Estimates from a network trained on simulations for known or invented materials (not first-principles results):

ML-r²SCAN+rVV10 run on Ba2GaPbN (P21/m) finished: interband contribution to ε_2 at 3 eV = 9.5
ML-r²SCAN+U run on Rb3Mn3Ag6Cl7F14 (R-3m) finished: interband contribution to ε_2 at 3 eV = 0.643
ML-r2SCAN run on CsBa4Ge5 (Cmcm) finished: interband contribution to ε_2 at 3 eV = 12.0
ML-r2SCAN run on SrYRu2Si2 (P4mm) finished: interband contribution to ε_2 at 3 eV = 9.9
ML-r2SCAN run on ErMo15C8 (Cm) finished: interband contribution to ε_2 at 3 eV = 20.6
ML-r2SCAN run on MgCaRhPt (F-43m) finished: interband contribution to ε_2 at 3 eV = 6.96
ML-r2SCAN run on USn3K2 (P6/mmm) finished: interband contribution to ε_2 at 3 eV = 11.5
ML-r2SCAN run on Mg3Rh3CuZn2 (P-62m) finished: interband contribution to ε_2 at 3 eV = 11.2
ML-r2SCAN run on Ba2Mg6In3 (P-62m) finished: interband contribution to ε_2 at 3 eV = 11.5
ML-r2SCAN run on Sr3Pt3In8 (Immm) finished: interband contribution to ε_2 at 3 eV = 12.0
ML-r2SCAN run on PdPtZnIn (R-3m) finished: interband contribution to ε_2 at 3 eV = 7.41
ML-r2SCAN run on La4InC (Cmcm) finished: interband contribution to ε_2 at 3 eV = 10.2
ML-r2SCAN run on HfRuSn (P-62c) finished: interband contribution to ε_2 at 3 eV = 22.2
ML-r2SCAN run on Ti2Si3 (Fdd2) finished: interband contribution to ε_2 at 3 eV = 16.7
ML-r²SCAN+rVV10 run on BaRhBi (C2/m) finished: interband contribution to ε_2 at 3 eV = 8.5
ML-r2SCAN run on Ti8Ru13Ge7 (R3m) finished: interband contribution to ε_2 at 3 eV = 31.2